Rough figures, taken from calculations and perturbed at random

- monoclinic HfO2 [P21/c], complex of La replacing a Hf atom and Lu at a Hf site: approximate HSE06 (remark: the host may rearrange around La_Hf–Lu_Hf(+2); the host may rearrange around La_Hf(+1)) binding energy (positive if they attract) (La_Hf(+1) + Lu_Hf(+1) → La_Hf–Lu_Hf(+2)) 1.16 eV